Task: estimate the ML-DFT-r2SCAN result for the Hf$_{2}$Ti$_{2}$O$_{3}$ (001) surface in C2/m.
Answer: workfunction 3.49 eV

Q: What does ML-DFT-r2SCAN give for the MgTaIr$_{2}$ (112) surface in I4/mmm?
A: The workfunction is 4.52 eV.